Calculated results with some random noise added

* baddeleyite-type hafnium dioxide, fluorine on the oxygen site next to niobium on the hafnium site: approximate DFT-HSE06 binding energy (positive if they attract) (F_O(+1) + Nb_Hf(-1) → F_O–Nb_Hf(0)) 0.61 eV
* 3C-silicon carbide, aluminum on the silicon site next to a silicon vacancy: approximate DFT-HSE06 (remark: Al_Si–v_Si(0) can rearrange into a lower defect; Al_Si–v_Si can rearrange into a lower defect; Al_Si(0) may not be converged; v_Si can rearrange into a lower defect) binding energy (positive if they attract) (between neutral defects) 0.14 eV
* monoclinic HZO in Pc, silicon on the hafnium site next to tantalum on the hafnium site, modeled as an ordered alloy: approximate DFT-HSE06 (remark: some electrons of Si_Hf–Ta_Hf(-2) may be the host's own; some electrons of Si_Hf(-2) may be the host's own) binding energy (positive if they attract) (Si_Hf(-2) + Ta_Hf(0) → Si_Hf–Ta_Hf(-2)) 0.13 eV
* monoclinic zirconium oxide, nitrogen on the oxygen site next to yttrium on the zirconium site: approximate DFT-HSE06 binding energy (positive if they attract) (N_O(+5) + Y_Zr(-1) → N_O–Y_Zr(+4)) 1.9 eV
* wurtzite gallium(III) nitride, oxygen on the nitrogen site next to sulfur on the nitrogen site: approximate DFT-HSE06 binding energy (positive if they attract) (Fermi level at the conduction band's bottom) -0.21 eV
* zinc-blende boron nitride, diffusion of the As$_{N}$-V$_{N}$ complex, singly positive: approximate DFT-r2SCAN migration barrier (in all three dimensions) 6.97 eV
* diamond cubic Si in Fd-3m, B on Si's site next to Se on Si's site: approximate DFT-HSE06 binding energy (positive if they attract) (Fermi level at mid-gap) 0.78 eV
* monoclinic IGZO in P2/m, tungsten on the indium site next to a gallium vacancy, modeled as an ordered alloy: approximate DFT-HSE06 (remark: W_In–v_Ga(0) can rearrange into a lower defect; W_In–v_Ga can rearrange into a lower defect) transition level above valence band (0/-1) 2.14 eV
* alpha-Al2O3 in R-3c, vacancy of O next to a vacancy of O: approximate DFT-HSE06 binding energy (positive if they attract) (between neutral defects) 0.35 eV
* β-Ga2O3 in C2/m, N on O's site next to N on O's site: approximate DFT-HSE06 binding energy (positive if they attract) (N_O(+1) + N_O(+1) → N_O–N_O(+2)) 2.26 eV
* zircon-type ZrSiO$_4$, migration of the boron interstitial, triply positive: approximate DFT-r2SCAN migration barrier (along [0 0 1]) 0.18 eV
* w-aluminum nitride, calcium on the aluminum site next to an aluminum vacancy: approximate DFT-HSE06 (remark: the host may rearrange around Ca_Al–v_Al(0); the host may rearrange around Ca_Al–v_Al(-1); Ca_Al–v_Al can rearrange into a lower defect) transition level above valence band (0/-1) 1.81 eV
* bixbyite indium sesquioxide, carbon on the oxygen site: approximate DFT-HSE06 (remark: the host may rearrange around C_O(+4)) transition level below conduction band (+4/+2) 0.38 eV
* β-Si3N4 in P63/m, B on Si's site next to a vacancy of N: approximate DFT-HSE06 binding energy (positive if they attract) (B_Si(-1) + v_N(+1) → B_Si–v_N(0)) 2.86 eV
* wurtzite zinc(II) oxide, migration of the titanium interstitial, net charge +4: approximate DFT-HSE06 (remark: In r2SCAN a form with the displaced host atom further from the guest, or the host further rearranged, lies up to 0.5 eV below the lowest compact form) migration barrier (within the (0 0 1) plane) 1.8 eV
* tetragonal stannous oxide, diffusion of the Cl$_{O}$-V$_{O}$ complex, singly positive: approximate DFT-HSE06 migration barrier (within the (0 0 1) plane) 0.88 eV
* Ge in Fd-3m, In migration by the vacancy mechanism, diamond-cubic, on Ge's site, paired with a vacancy of Ge, charge -1: approximate DFT-HSE06 (remark: At the lowest form or the saddle a carrier is only weakly bound, and spreads over much of the supercell) migration barrier (in all three dimensions) 1.86 eV